Estimates for ideal, clean interfaces

ML-estimated r2SCAN+rVV10 predicts that a Na(110) coating on YTaO4(−111) (remark: this method failed a lab check: a work of adhesion's change between two substrates) has a work of separation (WoS) of 0.57 J m-2.